Surrogate-model predictions

| crystal | theory | ideal work of separation (W_sep) [J/m^2] |
|---|---|---|
| orthorhombic LaAsTe(001) deposited on hexagonal SrAs(10-10) | ML-r2SCAN+rVV10 | 1.58 |